These calculated values have been blurred a little, so none is exact

Q: What does approximate HSE06 give for Mg on Hf's site next to a vacancy of O in monoclinic HfO2 [P21/c] (remark: the host may rearrange around Mg_Hf–v_O(+2))?
A: The binding energy (positive if they attract) (Mg_Hf(0) + v_O(+2) → Mg_Hf–v_O(+2)) is 1.12 eV.

Task: estimate the approximate HSE06 result for Fe on Ga's site next to a vacancy of N in wurtzite GaN [P63mc].
Answer: stabilization energy of the pair in Fe_Ga(0) + v_N(+1) → Fe_Ga–v_N(+1) 0.01 eV

Task: estimate the approximate HSE06 result for a single Ge atom replacing Al in the first coordination shell of an empty Al lattice site in α-Al2O3 (remark: Ge_Al–v_Al can rearrange into a lower defect; v_Al can rearrange into a lower defect).
Answer: binding energy (positive if they attract) (Ge_Al(+1) + v_Al(0) → Ge_Al–v_Al(+1)) 0.8 eV

Q: What does approximate HSE06 give for the nearest-neighbour configuration of Mg at a site normally held by Zr and Si at a site normally held by Zr in monoclinic ZrO2 (remark: the host may rearrange around Mg_Zr–Si_Zr(0))?
A: The charge-neutral pair binding energy is 1.6 eV.

Task: estimate the approximate HSE06 result for the As_Si-As_Si pair in 4H-SiC.
Answer: binding energy (Fermi level at the valence band's top) -0.67 eV

Q: What does approximate HSE06 give for a complex of C at a Si site and a Sn atom occupying a Si site in diamond cubic Si [Fd-3m]?
A: The binding energy (positive if they attract) (C_Si(0) + Sn_Si(0) → C_Si–Sn_Si(0)) is 0.44 eV.